compound  space group  theory  result
MgCoZn2  Cmcm  ML-DFT (r2SCAN)  net moment 0.001 μB per atom
AgGaS2Se2Zn2  Cm  ML-r²SCAN+rVV10  widest phonon gap 16 cm-1
Mg2Sn3O8  C2/m  ML-DFT (r2SCAN)  elastic constant (C33) 240 GPa
C5H12N2P  C2/c  ML-r²SCAN+rVV10 shifted to the HSE06 gap  onset of direct absorption at 10 per μm 4.98 eV
ZnIn2Cu2Ag  P-62m  ML-DFT (r2SCAN)  highest plasma frequency 7.29 eV
RhVTe4  Cm  ML-DFT (r2SCAN)  largest atomic moment 1.56 μB
Ag2Ba2Na2S7SeSi2  I-4  ML-DFT (r2SCAN)  hole mass (in the ab plane) 1.08 m_e
NS3Sc3  P2_1/c  ML-r²SCAN with spin–orbit coupling  r2SCAN gap with the coupling 1.90 eV
AlLaS3  Cmc2_1  ML-r²SCAN+rVV10 and r²SCAN  total infrared intensity 2656 km/mol
CaIn2S5V  Fddd  ML-r²SCANh  predicted least direct gap 1.63 eV
O12P3TaTi  I222  ML-DFT (r2SCAN)  zero point energy 95 meV/atom
Cu3HgO4  Pmn2_1  ML-DFT (r2SCAN)  mean sound speed 2.07 km/s